Estimated by a model fitted to DFT

| Compound | Symmetry | System | Functional | Remark | Result |
|---|---|---|---|---|---|
| zircon-type HfSiO4 | - | S on the O site next to a H atom at an interstitial site | surrogate HSE06 | - | neutral-state association energy 0.39 eV |
| wurtzite AlN | P63mc | Ga on Al's site next to interstitial vanadium (V, which isn't a vacancy) | ML-predicted hybrid DFT (HSE06) | shallow levels aren't counted | (+/0) donor level above the valence band 4.16 eV |
| zinc-blende GaAs | - | first-neighbour pair formed by Si on the As sublattice and a single Co interstitial | ML-HSE06 | - | binding energy (positive if they attract) (Fermi level at the conduction band's bottom) 0.48 eV |
| ZrSiO4 | I41/amd | lanthanum atom occupying a zirconium site paired with titanium on the silicon site | surrogate HSE06 | shallow levels aren't counted | ε(-1/-2) above the valence band maximum 5.34 eV |
| 4H-SiC | - | first-neighbour pair formed by a single F atom replacing C and Al on the Si sublattice | ML-HSE06 | - | binding energy (positive if they attract) (Al_Si(-1) + F_C(+3) → Al_Si–F_C(+2)) 2.29 eV |
| β-Si3N4 | - | zinc replacing a silicon atom beside a tin atom occupying a silicon site | surrogate HSE06 | - | reaction energy gain for Sn_Si(0) + Zn_Si(-1) → Sn_Si–Zn_Si(-1) 0.09 eV |
| alpha-Al2O3 | R-3c | nearest-neighbor pair of substitutional oxygen on the aluminum sublattice and a F_O substitution | ML-estimated HSE06 | - | binding energy (positive if they attract) (Fermi level at the conduction band's bottom) 4.04 eV |
| silicon | - | nearest-neighbour configuration of the Cu interstitial and substitutional Au on the Si site | ML-estimated HSE06 | - | binding energy of the neutral pair 1.22 eV |
| HfZrO4 | Pc | In on Zr's site next to Re on Zr's site, an ordered alloy | ML-predicted HSE06 | - | E_B (neutral) 3.18 eV |
| BeO | P63mc | Pd interstitial with charge +2, wurtzite | ML-r2SCAN | - | energy barrier for diffusion (excluding formation) 1.27 eV |
| Si2N2O | Cmc21 | complex of S at an O site and the O vacancy | ML-predicted HSE06 | - | complex binding energy, S_O(0) + v_O(-2) → S_O–v_O(-2) 0.92 eV |
| β-Ga2O3 | - | substitutional Si on the O site with substitutional Be on the Ga site as its nearest neighbour | ML-predicted HSE06 | - | binding energy of the neutral pair 2.05 eV |
| InGaZnO4 | P2/m | In vacancy next to interstitial Mn, an ordered alloy | ML-predicted HSE06 | - | pair binding energy (v_In(0) + Mn_i(+3) → v_In–Mn_i(+3)) 3.86 eV |
| CaF2 | - | Ca-site Ge with an adjacent Ca vacancy in charge state -2, fluorite-type | ML-predicted HSE06 | - | rate-limiting migration barrier 1.67 eV |
| HfO2 | Pca21 | Re_Hf-Be_i pair | ML-estimated HSE06 | - | fixed-charge binding energy (q = -4) 1.06 eV |
| 2H-MoS2 | - | Mg substituting for Mo next to a Ni atom at an interstitial site | ML-predicted HSE06 | shallow levels aren't counted | ε(-1/-2) − E_V 0.78 eV |